Estimates, from a fitted model

Columns: ML-estimated band gap energy [electron-volts]; ML-estimated Debye temperature [kelvins]; ML-estimated incompressibility [GPa]; ML-estimated modulus of elasticity [GPa]
KTe$_2$Br$_5$ = 2.11, 123, 14.1, 16.8
Y6Ti2Nb3AgO21 = 3.17, 477, 160, 180
Cs2SeI6 = 1.30, 103, 12.3, 14.6
PtHo$_3$YRb$_2$Se$_8$ = 1.52, 201, 46.6, 61
CdBi$_{0.75}$Fe$_{0.25}$BrO$_2$ = 2.33, 213, 61, 60
Cs$_3$Bi$_{1.9}$Sb$_{0.1}$Br$_9$ = 2.58, 122, 12.5, 17.7
Fe3PSi6.8Sn0.2 = 0.62, 682, 152, 281
Be$_2$LiAs$_3$O$_{10}$ = 5.51, 498, 77, 113
TaAg3Se3.92S0.08 [P-43m] = 2.24, 140, 22.0, 25.2
Mg0.08Zn0.92O = 3.42, 432, 138, 116
KErCdTe3 = 1.79, 151, 22.7, 33.4
Ca$_2$Sn$_{0.2}$Si$_{0.8}$Se$_4$ = 2.35, 236, 38.7, 46.4
Cd$_{0.1}$Pt$_{0.9}$I$_2$ = 1.43, 125, 23.6, 29.0
P2S5 = 3.08, 210, 10.4, 21.1
Cu$_2$Ce$_2$Te$_3$As$_6$ = 0.54, 233, 55, 79
Ge$_3$Na$_2$O$_9$Sn = 4.49, 444, 82, 104